Estimates for ideal, clean interfaces

Task: estimate the ML-predicted r2SCAN+rVV10 result for face-centered cubic Au(111) grown on cubic CaS(100) (remark: this method failed a lab check: work of separation).
Answer: W_sep 0.8 J/m^2

Q: What does ML-predicted r2SCAN+rVV10 give for Nb(110) on Y2Si2O7(111) (thortveitite structure) (remark: this method failed a lab check: a work of adhesion's change between two substrates)?
A: The W_sep is 1.46 J/m^2.

Q: What does ML-predicted r2SCAN+rVV10 give for 3C-Ag(100) grown on B1 NdSb(100)?
A: The W_sep is 1.3 J/m^2.

Q: What does ML-predicted r2SCAN+rVV10 give for P4/mbm Nb3Si2(100) on Pnma PdGe(101)?
A: The W_sep is 3.3 J/m^2.

Q: What does ML-predicted r2SCAN+rVV10 give for cubic Na2S(110) grown on cubic BaSe(100)?
A: The W_sep is 0.37 J/m^2.

Q: What does ML-predicted r2SCAN+rVV10 give for body-centered cubic Na(100) grown on trigonal CdAs2O6(10-10) (remark: this method failed a lab check: work of separation)?
A: The W_sep is 1.92 J/m^2.

Q: What does ML-predicted r2SCAN+rVV10 give for monoclinic TaSb2(10-1) grown on B1 KF(100) (remark: this method failed a lab check: work of separation)?
A: The W_sep is 0.22 J/m^2.

Task: estimate the ML-predicted r2SCAN+rVV10 result for trigonal Ti3O(10-10) grown on tetragonal Cu2ZnGeS4(103) (remark: this method failed a lab check: work of separation).
Answer: W_sep 3.26 J/m^2